Surrogate-model predictions

Pd13Te3(100) (Fd-3m) deposited on TiAlN2(001) (P4/mmm) [rock salt (100)]
functional: ML-predicted r2SCAN+rVV10
work per unit area to separate the interface into two free surfaces: 2.6 J/m^2